Estimated by a model fitted to DFT

Task: estimate the ML-predicted r2SCAN+rVV10 result for P212121 BaSiO3(001) on Pnma CuSbS2(001).
Answer: work of separation W_sep 0.4 J m-2

Task: estimate the ML-predicted r2SCAN+rVV10 result for P63/mmc Ti(10-10) on P4/mmm NbIr(101).
Answer: work of separation W_sep 4.72 J m-2

Q: What does ML-predicted r2SCAN+rVV10 give for tetragonal Bi2O2Se (101) covered by tetragonal CuMnAs (100) (remark: this method failed a lab check: work of separation)?
A: The work of separation W_sep is 1.12 J m-2.

Task: estimate the ML-predicted r2SCAN+rVV10 result for tetragonal Bi2O2Se (112) covered by hexagonal TiB2 (10-11) (remark: this method failed a lab check: work of separation).
Answer: work of separation W_sep 1.49 J m-2

Task: estimate the ML-predicted r2SCAN+rVV10 result for orthorhombic Ti6Ge5 (010) covered by cubic DyH2 (111).
Answer: work of separation W_sep 1.99 J m-2

Q: What does ML-predicted r2SCAN+rVV10 give for Cmcm YSi(001) on R-3m SrCN2(01-12) (remark: this method failed a lab check: work of separation)?
A: The work of separation W_sep is 1.1 J m-2.

Q: What does ML-predicted r2SCAN+rVV10 give for cubic Rb2SnCl6 (110) covered by cubic InP (110)?
A: The work of separation W_sep is 0.3 J m-2.

Q: What does ML-predicted r2SCAN+rVV10 give for rhombohedral NaTmS2 (0001) covered by tetragonal Cu2ZnGeSe4 (101)?
A: The work of separation W_sep is 0.44 J m-2.

Q: What does ML-predicted r2SCAN+rVV10 give for Nb(110) on KCl(001) (rock salt structure) (remark: this method failed a lab check: a work of adhesion's change between two substrates)?
A: The work of separation W_sep is 0.41 J m-2.

Q: What does ML-predicted r2SCAN+rVV10 give for tetragonal ZrS (001) covered by hexagonal MoP (10-10)?
A: The work of separation W_sep is 1.72 J m-2.

Task: estimate the ML-predicted r2SCAN+rVV10 result for orthorhombic Nb2B3 (111) covered by hexagonal Ru (0001).
Answer: work of separation W_sep 4.49 J m-2

Task: estimate the ML-predicted r2SCAN+rVV10 result for cubic AlSb (111)A covered by trigonal Sb2Te (0001) (remark: this method failed a lab check: work of separation).
Answer: work of separation W_sep 0.62 J m-2